Estimates for ideal, clean interfaces

Calculations on Pm-3m SrTl (111) on Pna21 CdP2 (110) with ML-r2SCAN+rVV10 (remark: this method failed a lab check: work of separation) yield a work of separation of 1.27 J/m². Calculations on Fm-3m NbN (100) on Fd-3m LiZn (111) with ML-r2SCAN+rVV10 yield a work of separation of 1.46 J/m². With ML-r2SCAN+rVV10, we obtain for P3121 Se(10-10) on P-31m CaSb2O6(11-20) a work of separation of 0.34 J/m². Calculations on P63/mmc Ti (10-11) on P6/mmm SrPd5 (10-10) with ML-r2SCAN+rVV10 yield a work of separation of 5.13 J/m². Calculations on P-3m1 Sb2Te(0001) on P63/mcm Zr5Al3C(0001) with ML-r2SCAN+rVV10 yield a work of separation of 2.22 J/m². Calculations on Pn-3m SiC2N4(100) on P212121 KAs(001) with ML-r2SCAN+rVV10 yield a work of separation of 0.99 J/m². Calculations on C2/m Sr2Ru3O10 (100) on Cmcm BaPdS2 (110) with ML-r2SCAN+rVV10 (remark: this method failed a lab check: work of separation) yield a work of separation of 1.25 J/m². Calculations on Fm-3m Li2S(110) on Pnma Sr3SiO(100) with ML-r2SCAN+rVV10 yield a work of separation of 0.63 J/m². With ML-r2SCAN+rVV10, we obtain for Fm-3m LaSe (100) on I4/mcm Ta2Ni (110) a work of separation of 2.59 J/m². Calculations on P42/mnm CoGa3 (111) on P-3m1 TiS2 (0001) with ML-r2SCAN+rVV10 (remark: this method failed a lab check: work of separation) yield a work of separation of 1.03 J/m². Calculations on Fm-3m ErAs(100) on Fm-3m Li2S(110) with ML-r2SCAN+rVV10 (remark: this method failed a lab check: work of separation) yield a work of separation of 0.63 J/m². With ML-r2SCAN+rVV10, we obtain for Im-3m W (110) on P63/m Nb3Te4 (10-10) a work of separation of 2.16 J/m². With ML-r2SCAN+rVV10, we obtain for Pm-3m LaPb3 (100) on I-42m V3S (110) a work of separation of 1.69 J/m². Calculations on F-43m GaAs (110) on Pm-3m KZnF3 (110) with ML-r2SCAN+rVV10 yield a work of separation of 0.83 J/m². Calculations on I41/amd ThSiO4(110) on Cmc21 Si2N2O(100) with ML-r2SCAN+rVV10 yield a work of separation of 2.5 J/m². With ML-r2SCAN+rVV10, we obtain for Cmcm YSi (111) on P3121 Te (10-10) (remark: this method failed a lab check: work of separation) a work of separation of 1.41 J/m². Calculations on I4/mmm In (101) on P63/mmc Tm (10-11) with ML-r2SCAN+rVV10 yield a work of separation of 2.33 J/m². Calculations on I41/amd Mo2N (001) on F-43m SiGe (110) with ML-r2SCAN+rVV10 (remark: this method failed a lab check: work of separation) yield a work of separation of 2.47 J/m². Calculations on P3121 Se (10-10) on F-43m AlAs (110) with ML-r2SCAN+rVV10 yield a work of separation of 0.58 J/m². Calculations on R-3m NaInS2 (10-14) on Fm-3m BaO (100) with ML-r2SCAN+rVV10 yield a work of separation of 0.86 J/m². Calculations on I4/mmm Bi2O2Se(101) on Pmn21 Ag3PS4(010) with ML-r2SCAN+rVV10 yield a work of separation of 0.46 J/m². Calculations on the LaGaO3 (100) (orthorhombic perovskite type)–TiN (001) interface with ML-r2SCAN+rVV10 (remark: this method failed a lab check: a work of adhesion's change between two substrates) yield a work of separation of 1.79 J/m². Calculations on Fd-3m LiGa (111) on Fd-3m SrPd2 (100) with ML-r2SCAN+rVV10 yield a work of separation of 1.87 J/m². With ML-r2SCAN+rVV10, we obtain for Pnma CoB (210) on P21/m Bi2In4S9 (100) (remark: this method failed a lab check: work of separation) a work of separation of 0.96 J/m².